Compound & Space group & System & Method & Percentage contribution of four-phonon processes to the scattering of heat-carrying phonons \\
\hline
GeCr2Se4 & C2/m & at 300 K & ML-DFT-r2SCAN & 11.1 \\
Pr2Ti2O7 & Fd-3m & at 300 K & ML-DFT-r2SCAN & 23.3 \\
ZnCrO6 & R-3 & at 300 K & ML-r2SCAN+U & 26.1 \\
Sr3ZnTiMoO9 & P63mc & at 300 K & ML-DFT-r2SCAN & 16.8 \\
Mg8N4S & F-43m & at 300 K & ML-DFT-r2SCAN & 4.98 \\
Ni3O2F4 & P21/c & at 300 K & ML-r2SCAN+U & 5.9 \\
Al2(HAsO3)3 & P63/m & at 300 K & ML-DFT-r2SCAN & 17.1 \\
BaZn(NiO4)2 & C2/m & at 300 K & ML-r2SCAN+U & 14.9 \\
Cd3CoCl8 & C2/c & at 300 K & ML-r2SCAN+U+rVV10 & 11.7 \\
Mn2HfO4 & C2/m & at 300 K & ML-r2SCAN+rVV10 & 7.8 \\
Ca2Al2O5 & Ima2 & at 300 K & ML-DFT-r2SCAN & 10.0 \\
Fr2NpF6 & Pnnn & at 300 K & ML-DFT-r2SCAN & 19.1 \\
Fe2SiO4 & Fd-3m & at 300 K & ML-r2SCAN+U & 5.34 \\
Sn3GeTe12P2Pb6 & P21/c & at 300 K & ML-r2SCAN+rVV10 & 16.3 \\
Ba2NaMgCrF11 & C2/c & at 300 K & ML-r2SCAN+U & 15.4 \\
Cu3Ge2O7 & Cmc21 & at 300 K & ML-DFT-r2SCAN & 11.4 \\